compound, space group, method, elastic constant (C33) [GPa]
Ca2As6O11, #1, ML-r²SCAN, 61